# Predictions of a model fitted to DFT (not first-principles results)

According to ML-DFT-r2SCAN, Cd3As2Se8 (space group P-4n2) has a F_vib(50 K) of 23 meV per atom.
According to ML-DFT-PBEsol, Zr14GaSn3C7 (space group P4mm) has a net magnetic moment μ of 0.00 Bohr magnetons per atom.
At the ML-r2SCAN+rVV10 level, CaIr2 (space group Cmcm) shows a plasmonic figure of merit −ε′/ε″ at 633 nm of 0.1.
At the ML-DFT-r2SCAN level, CaLaPt₄ScY (space group Cmcm) shows a B/G of 3.1.